These calculated values have been blurred a little, so none is exact

approximate DFT-HSE06 gives a defect pair of Si substituting for Ge and F substituting for O in quartz-type germanium dioxide (remark: F_O–Si_Ge(-1) has rearranged away from the named sites) an Eb for Fermi level at the conduction band minimum (> 0 is attractive) of -0.26 eV. approximate DFT-HSE06 gives a defect pair of Y substituting for Hf and N substituting for O in monoclinic hafnium oxide an Eb for (N_{O}-Y_{Hf}) (q = -2) from N_{O} (q = -1) + Y_{Hf} (q = -1) (> 0 is attractive) of -0.25 eV.